Surrogate-model predictions

ML-predicted r2SCAN+rVV10 predicts that a film of ZrIr$_3$(111) (Pm$\bar{3}$m) on Ta$_2$C(0001) (P$\bar{3}$m1) has an interfacial work of separation of 5.91 J/m2.

ML-predicted r2SCAN+rVV10 predicts that Pm-3m RuAl(100) on P-4m2 InGaSb2(001) [zincblende (100)] (remark: this method failed a lab check: work of separation) has an interfacial work of separation of 3.75 J/m2.

ML-predicted r2SCAN+rVV10 predicts that a film of SrZn$_2$P$_2$(0001) (P$\bar{3}$m1) on InN(0001)A (P6$_3$mc) has an interfacial work of separation of 1.81 J/m2.

ML-predicted r2SCAN+rVV10 gives a film of AuSn(0001) (P6$_3$/mmc) on BeSe(100) (F$\bar{4}$3m) (remark: this method failed a lab check: work of separation) an interfacial work of separation of 1.13 J/m2.